Machine-learning estimates, not calculations

ML-estimated r2SCAN+rVV10 gives Os(0001) on top of Ti$_{9}$Se$_{2}$(100) a work of separation of 5.1 J/m².
ML-estimated r2SCAN+rVV10 predicts that ZrB$_{2}$(0001) on top of Sr$_{2}$PdO$_{3}$(001) (remark: this method failed a lab check: work of separation) has a work of separation of 2.9 J/m².
ML-estimated r2SCAN+rVV10 predicts that Cu$_{2}$CdSnTe$_{4}$(001) on top of BP(100) has a work of separation of 1.1 J/m².
ML-estimated r2SCAN+rVV10 predicts that CuAu(101) on top of K$_{2}$PdCl$_{4}$(201) (remark: this method failed a lab check: work of separation) has a work of separation of 0.5 J/m².